Machine-learning estimates, not calculations

Calculations on InAs(110) with a Mo5Si3(110) overlayer with surrogate r2SCAN+rVV10 (remark: this method failed a lab check: work of separation) yield a work of separation of 2.23 J/m².
With surrogate r2SCAN+rVV10, we obtain for Os(0001) deposited on V-terminated V3Si(111) (remark: this method has passed no lab check, and failed one on pairs that react) a work of separation of 5.28 J/m².
Calculations on ZrSi2(010) with a Ni3B(011) overlayer with surrogate r2SCAN+rVV10 yield a work of separation of 4.5 J/m².
Calculations on Ta5B6(010) with an AuSn4(001) overlayer with surrogate r2SCAN+rVV10 yield a work of separation of 2.01 J/m².
With surrogate r2SCAN+rVV10, we obtain for F-43m InP(100) on I-4 ZnIn2Se4(100) a work of separation of 2.43 J/m².
Calculations on Cs(100) with a NbSe2(0001) overlayer with surrogate r2SCAN+rVV10 yield a work of separation of 1.22 J/m².
Calculations on TmTl(110) with an AlB2-type YSi2(10-11) overlayer with surrogate r2SCAN+rVV10 yield a work of separation of 1.81 J/m².
Calculations on Fm-3m Cu(111) on Pm-3m SrTl(111) with surrogate r2SCAN+rVV10 yield a work of separation of 1.92 J/m².
With surrogate r2SCAN+rVV10, we obtain for NdSe(100) with a TmAu(111) overlayer a work of separation of 1.52 J/m².
With surrogate r2SCAN+rVV10, we obtain for MgO2H2(0001) with a Sn(110) overlayer (remark: this method failed a lab check: work of separation) a work of separation of 0.24 J/m².
With surrogate r2SCAN+rVV10, we obtain for P4/mmm NbIr(100) on P42/mnm MgSb2O6(001) (remark: this method failed a lab check: work of separation) a work of separation of 4.94 J/m².
With surrogate r2SCAN+rVV10, we obtain for rhombohedral LaAlO3(11-20) with an YbHg(110) overlayer (remark: this method failed a lab check: work of separation) a work of separation of 1.48 J/m².
Calculations on HfH2(101) with a PdHg(111) overlayer with surrogate r2SCAN+rVV10 yield a work of separation of 2.32 J/m².
With surrogate r2SCAN+rVV10, we obtain for Er2O2Se(0001) with a Ca3SiO(100) overlayer a work of separation of 0.93 J/m².
With surrogate r2SCAN+rVV10, we obtain for Y(0001) on B-ended TaB2(0001) (aluminium diboride structure) (remark: this method has passed no lab check, and failed one on pairs that react) a work of separation of 4.33 J/m².
With surrogate r2SCAN+rVV10, we obtain for CuScO2(11-22) with a rhombohedral BaTiO3(11-20) overlayer a work of separation of 1.75 J/m².
With surrogate r2SCAN+rVV10, we obtain for ZnGeP2(110) with a Mg2Ge(110) overlayer a work of separation of 1.47 J/m².
Calculations on HfIr3(111) with a NbIr(110) overlayer with surrogate r2SCAN+rVV10 yield a work of separation of 5.55 J/m².
Calculations on ThSe2(101) with a Ni(110) overlayer with surrogate r2SCAN+rVV10 (remark: this method failed a lab check: work of separation) yield a work of separation of 2.31 J/m².
Calculations on Pm-3n Mo3Si(111) on R-3m RbTmO2(0001) with surrogate r2SCAN+rVV10 (remark: this method failed a lab check: work of separation) yield a work of separation of 0.5 J/m².
With surrogate r2SCAN+rVV10, we obtain for KDyS2(0001) with a Na2PtO2(011) overlayer a work of separation of 0.73 J/m².
With surrogate r2SCAN+rVV10, we obtain for P42/mnm RuO2(110) on P4/nmm LaOCl(001) (remark: this method failed a lab check: work of separation) a work of separation of 0.51 J/m².
With surrogate r2SCAN+rVV10, we obtain for P63mc MoN(10-10) on P63/mmc Tc(0001) a work of separation of 4.14 J/m².
With surrogate r2SCAN+rVV10, we obtain for BaCu4S3(011) with a ZrTe3(001) overlayer (remark: this method failed a lab check: work of separation) a work of separation of 0.52 J/m².
Calculations on Ge(111) with a PtS2(0001) overlayer with surrogate r2SCAN+rVV10 yield a work of separation of 0.68 J/m².
With surrogate r2SCAN+rVV10, we obtain for Gd2BiO2(001) with a MoC(10-11) overlayer a work of separation of 3.04 J/m².
With surrogate r2SCAN+rVV10, we obtain for tetragonal HfO2(001) with a K2PtCl6(100) overlayer a work of separation of 0.28 J/m².
Calculations on CeO2(110) with a ZrSi2(021) overlayer with surrogate r2SCAN+rVV10 (remark: this method failed a lab check: work of separation) yield a work of separation of 1.35 J/m².
With surrogate r2SCAN+rVV10, we obtain for P63/mmc Hf(10-11) on P63/mmc Mg(10-11) a work of separation of 2.76 J/m².
With surrogate r2SCAN+rVV10, we obtain for Y2C(0001) with a Ti6Ge5(010) overlayer a work of separation of 2.72 J/m².
Calculations on CuGaTe2(110) with a LaPd3(100) overlayer with surrogate r2SCAN+rVV10 (remark: this method failed a lab check: work of separation) yield a work of separation of 1.85 J/m².
With surrogate r2SCAN+rVV10, we obtain for Na(110) with an Y3Ge5(001) overlayer a work of separation of 1.02 J/m².